Surrogate-model predictions

{"compound": "tetragonal Rb2HgO2(001) grown on rhombohedral NaBiO3(0001)", "method": "ML-r2SCAN+rVV10", "work of separation [J/m²]": 0.56}
{"compound": "CsCl-type NdHg(100) grown on cubic Li2Te(111)", "method": "ML-r2SCAN+rVV10", "remark": "this method failed a lab check: work of separation", "work of separation [J/m²]": 0.9}
{"compound": "Pm-3m ScAl3(111) on I4/m Ba2CaWO6(101)", "method": "ML-r2SCAN+rVV10", "remark": "this method failed a lab check: work of separation", "work of separation [J/m²]": 1.5}
{"compound": "cubic TmAu(110) grown on cubic AlP(110)", "method": "ML-r2SCAN+rVV10", "remark": "this method failed a lab check: work of separation", "work of separation [J/m²]": 1.81}
{"compound": "pyrochlore Ca2Nb2O7(110) grown on tetragonal Cu2ZnGeS4(110)", "method": "ML-r2SCAN+rVV10", "work of separation [J/m²]": 0.44}
{"compound": "I4/mmm Y2BiO2(001) on P-3m1 HfTe2(0001)", "method": "ML-r2SCAN+rVV10", "work of separation [J/m²]": 1.69}
{"compound": "tetragonal Nb5Te4(110) grown on rhombohedral LiTaO3(11-20)", "method": "ML-r2SCAN+rVV10", "remark": "this method failed a lab check: work of separation", "work of separation [J/m²]": 0.78}
{"compound": "Pm-3m LaCd(100) on Fm-3m RbBr(100)", "method": "ML-r2SCAN+rVV10", "remark": "this method failed a lab check: work of separation", "work of separation [J/m²]": 0.35}
{"compound": "P6/mmm ScB2(11-20) on Pna21 MgSiN2(010)", "method": "ML-r2SCAN+rVV10", "remark": "this method failed a lab check: work of separation", "work of separation [J/m²]": 2.43}
{"compound": "rock-salt HoAs(100) grown on bcc Nb(111)", "method": "ML-r2SCAN+rVV10", "work of separation [J/m²]": 2.33}
{"compound": "tetragonal TiAl(110) grown on cubic NaCl(100)", "method": "ML-r2SCAN+rVV10", "remark": "this method failed a lab check: work of separation", "work of separation [J/m²]": 0.75}
{"compound": "tetragonal Hf3Si2(110) grown on fcc Ni(100)", "method": "ML-r2SCAN+rVV10", "work of separation [J/m²]": 5.08}